A fitted model's guesses (not simulated directly).

## Be2SiO4 [Pnma, no. 62], (210) face
ML-r2SCAN results
ionization potential: 7.82 eV

## CaHf4ThMo2N8 [P4/mmm]
ML-PBEsol results
bulk modulus: 248 GPa

## Sn2Cd6Tl3Y9Te10 [Cm, no. 8], V_Y^{0}, Y-rich
ML-r²SCAN+rVV10 results
defect formation energy: 2.46 eV

## Pnma TiSi(001) on P21/c TaON(100)
ML-r²SCAN+rVV10 results
remark: this method failed a lab check
work of separation: 1.85 J/m²

## Mn5Si6Sn16Te32Pb14 [P21]
ML-HSE06, on the structure from r²SCAN results
electronic permittivity in HSE06: 14.6

## Ru5CrTa6 [Immm, no. 71]
ML-r2SCAN results
plasma frequency: 3.75 eV

## LiAt [P63mc]
ML-r²SCAN+rVV10 results
mean electron mass: 0.270 electron masses

## Sn24Pd2Cu27P4 [C2/m, no. 12]
ML-r2SCAN results
energy of formation: -0.03 eV per atom

## Mn2VO7P [R32, no. 155]
ML-r²SCAN+U results
mean electron mass: 6.2 electron masses

## TeSe5 [C2, no. 5], O_Se, at the defect's most favorable μ limit
ML-r²SCAN+rVV10 with HSE06 band edges results
remark: further charges may be stable
formation energy with Fermi level in mid gap: 1.25 eV

## iron-tungsten-phosphorus amorphous alloy (79 at.% Fe, 13 at.% W and 8 at.% P)
ML-r2SCAN results
remark: a learned potential made the glass; the modulus is about 15% above a fully relaxed glass's
Young's modulus: 156 GPa

## RuN3Cl2 [P-1, no. 2], (001) face
ML-r²SCAN+rVV10 results
ionization potential: 6.30 eV

## a-Al2O3 covered by Mo3Ru, with 4.5 O/nm² at the interface
ML-r2SCAN results
remark: a learned potential made the glass
unrelaxed work of separation: 2.23 J/m²

## a-Al-Ta-Si-O (cation ratio Al:Ta:Si = 62:25:13)
ML-r2SCAN results
remark: a learned potential made the glass
estimated gap with tail states: 3.89 eV

## Ba6PtZn2 [P21/c], (001) surface
ML-PBEsol results
work function: 2.40 eV

## Ru(0001) on CaO(110) (rock salt structure)
ML-r²SCAN+rVV10 with HSE06 band edges results
electron barrier: 2.23 eV

## YBi3O6 [R-3, no. 148], O_i diffusion, ion charge: -2, path: the easiest
ML-HSE06 on a learned potential's paths results
migration barrier: 1.15 eV

## Cs3ScP2O8 [P-3m1, no. 164]
ML-HSE06 results
estimated band gap: 6.06 eV

## Hg0.1875Mg0.8125S/AlAs0.125P0.875 on GaAs(001)
ML-HSE06 + spin-orbit coupling results
remark: this method failed a lab check
electron barrier from the first layer into the second: 0.00 eV

## Ba6NiAg2In [R3]
ML-r2SCAN results
plasma frequency: 1.55 eV

## Be(0001) on BiOCl(001) (matlockite structure)
ML-r²SCAN+rVV10 with HSE06 band edges results
electron barrier: 0.77 eV

## SiSeS [Cmmm, no. 65], N_Se
ML-r²SCAN+rVV10 with HSE06 band edges results
remark: further charges may be stable
transition level above valence band (0/-1): 0.97 eV

## InP/AlAs0.125Sb0.875 on InP(001)
ML-HSE06 + spin-orbit coupling results
remark: this method failed a lab check
electron barrier from the first layer into the second: 0.60 eV

## PdNiCo2Fe14Al2 [P4mm, no. 99]
ML-r2SCAN results
estimated band gap: 0.00 eV